Estimated by a model fitted to DFT

* beta-Ga$_{2}$O$_{3}$ (C2/m, No. 12), K$_{\mathrm{Ga}}$–F$_{\mathrm{i}}$: estimated HSE06 (remark: shallow levels aren't counted) E$_{c}$ − ε(0/-) 2.99 eV
* molybdenite (MoS$_{2}$) (P6$_{3}$/mmc, No. 194), pair made of K in an interstitial position and vanadium in an interstitial position: estimated HSE06 E$_{b}$ for Fermi energy at the conduction band edge (positive means attraction) 0.21 eV
* Si$_{2}$N$_{2}$O (Cmc2$_{1}$, No. 36), Ga$_{\mathrm{Si}}$–Vac$_{\mathrm{O}}$: ML-HSE06 (remark: shallow levels aren't counted) E$_{c}$ − ε(+/-) 4.44 eV
* cubic Sc$_{2}$O$_{3}$, C$_{\mathrm{O}}$–Vac$_{\mathrm{O}}$: ML-predicted HSE06 (remark: shallow levels aren't counted) ε(4+/3+) − E$_{v}$ 2.52 eV
* rhombohedral perovskite LaAlO$_{3}$, Re$_{\mathrm{La}}$–F$_{\mathrm{i}}$: surrogate HSE06 E$_{b}$ for (Re$_{\mathrm{La}}$–F$_{\mathrm{i}}$)$^{3-}$ from Re$_{\mathrm{La}}^{2-}$ + F$_{\mathrm{i}}^{-}$ (positive means attraction) 0.29 eV
* orthorhombic YF$_{3}$ (Pnma, No. 62), Cu interstitial migration, doubly positive: ML-r2SCAN migration barrier 1.65 eV
* alpha-CaF$_{2}$, Y$_{\mathrm{Ca}}$–Cu$_{\mathrm{i}}$: ML-estimated HSE06 E$_{b}$ for Fermi energy at mid-gap (positive means attraction) -0.31 eV
* InGaZnO$_{4}$ (P2/m, No. 10), Sn$_{\mathrm{Ga}}$–H$_{\mathrm{i}}$, an ordered alloy: ML-estimated HSE06 E$_{b}$ for neutral defects (positive means attraction) -0.36 eV
* monoclinic ZrO2 (P21/c), In on Zr's site next to interstitial Na: ML-HSE06 E$_{b}$ for neutral defects (positive means attraction) 4.99 eV
* wurtzite AlN, Co$_{\mathrm{i}}$–N$_{\mathrm{i}}$: ML-estimated HSE06 E$_{b}$ for (Co$_{\mathrm{i}}$–N$_{\mathrm{i}}$)$^{+}$ from Co$_{\mathrm{i}}^{+}$ + N$_{\mathrm{i}}^{0}$ (positive means attraction) 1.42 eV
* wurtzite GaN (P6$_{3}$mc, No. 186), O$_{\mathrm{N}}$–Li$_{\mathrm{i}}$: ML-predicted HSE06 (remark: shallow levels aren't counted) ε(2+/0) − E$_{v}$ 3.09 eV
* La2O3 (P-3m1), C migration by the interstitial mechanism, hexagonal, charge +2: ML-estimated HSE06 migration barrier 1.41 eV
* 2H-WSe$_{2}$, Mo$_{\mathrm{W}}$–Si$_{\mathrm{W}}$: surrogate HSE06 E$_{b}$ for neutral defects (positive means attraction) -0.15 eV
* hexagonal BN, Ca$_{\mathrm{B}}$–Fe$_{\mathrm{B}}$: ML-HSE06 (remark: shallow levels aren't counted) acceptor ionization energy (0/-) 2.5 eV
* monoclinic HfO$_{2}$ (P2$_{1}$/c, No. 14), F$_{\mathrm{O}}$–Cu$_{\mathrm{i}}$: surrogate HSE06 (remark: shallow levels aren't counted) ε(3+/2+) − E$_{v}$ 2.07 eV
* zinc blende GaAs, Ba$_{\mathrm{Ga}}$–Hf$_{\mathrm{Ga}}$: ML-estimated HSE06 E$_{b}$ for neutral defects (positive means attraction) 1.39 eV
* ZB InP, Mo$_{\mathrm{In}}$–O$_{\mathrm{i}}$: ML-estimated HSE06 E$_{b}$ for (Mo$_{\mathrm{In}}$–O$_{\mathrm{i}}$)$^{2+}$ from Mo$_{\mathrm{In}}^{2+}$ + O$_{\mathrm{i}}^{0}$ (positive means attraction) 0.19 eV
* rutile SnO2 (P42/mnm), Cu on Sn's site next to Si on Sn's site: ML-predicted HSE06 E$_{b}$ for neutral defects (positive means attraction) 0.84 eV
* B1 MgO, Be$_{\mathrm{Mg}}$–Be$_{\mathrm{Mg}}$: ML-predicted HSE06 E$_{b}$ for (Be$_{\mathrm{Mg}}$–Be$_{\mathrm{Mg}}$)$^{+}$ from Be$_{\mathrm{Mg}}^{0}$ + Be$_{\mathrm{Mg}}^{+}$ (positive means attraction) 0.71 eV
* garnet Y$_{3}$Al$_{5}$O$_{12}$ (Ia-3d, No. 230), Ta interstitial migration, net charge +5: ML-predicted r2SCAN migration barrier 1.72 eV
* Si-I, Ni$_{\mathrm{i}}$–Ni$_{\mathrm{i}}$: ML-estimated HSE06 E$_{b}$ for Fermi energy at the conduction band edge (positive means attraction) 0.12 eV
* wurtzite ZnO, Ga$_{\mathrm{O}}$–In$_{\mathrm{Zn}}$: surrogate HSE06 E$_{b}$ for (Ga$_{\mathrm{O}}$–In$_{\mathrm{Zn}}$)$^{2+}$ from Ga$_{\mathrm{O}}^{+}$ + In$_{\mathrm{Zn}}^{+}$ (positive means attraction) -0.3 eV
* zinc-blende AlAs (F-43m), F on As's site next to Ti on Al's site: ML-estimated HSE06 E$_{b}$ for (F$_{\mathrm{As}}$–Ti$_{\mathrm{Al}}$)$^{+}$ from F$_{\mathrm{As}}^{+}$ + Ti$_{\mathrm{Al}}^{0}$ (positive means attraction) 1.02 eV
* α-Al$_{2}$O$_{3}$ (R-3c, No. 167), Mg$_{\mathrm{Al}}$–Se$_{\mathrm{O}}$: ML-HSE06 E$_{b}$ for neutral defects (positive means attraction) 1.97 eV
* α-quartz SiO$_{2}$ (P3$_{2}$21, No. 154), Ga interstitial migration, triply positive: ML-estimated HSE06 migration barrier 0.22 eV
* β-Si$_{3}$N$_{4}$ (P6$_{3}$/m, No. 176), Sb interstitial migration, singly positive: surrogate r2SCAN migration barrier 0.09 eV
* bixbyite In$_{2}$O$_{3}$ (Ia-3, No. 206), B$_{\mathrm{In}}$–C$_{\mathrm{O}}$: ML-HSE06 (remark: shallow levels aren't counted) ε(6+/4+) − E$_{v}$ 1.44 eV
* zinc blende GaP (F-43m, No. 216), vacancy-assisted diffusion of substitutional N on P sites, singly positive: ML-predicted HSE06 migration barrier 2.84 eV
* 3C-SiC (F-43m, No. 216), Al$_{\mathrm{Si}}$–Mg$_{\mathrm{C}}$: surrogate HSE06 (remark: shallow levels aren't counted) acceptor ionization energy (0/-) 1.52 eV
* rock salt TiN (Fm-3m, No. 225), vacancy-assisted diffusion of substitutional Au on N sites: ML-r2SCAN migration barrier 3.54 eV
* zinc blende ZnSe (F-43m, No. 216), C interstitial migration, net charge 0: estimated r2SCAN migration barrier 1.01 eV
* ZnTe (F-43m), Sr migration by the vacancy mechanism, zinc-blende, on Zn's site, paired with a vacancy of Zn, charge -2: ML-estimated r2SCAN migration barrier 1.67 eV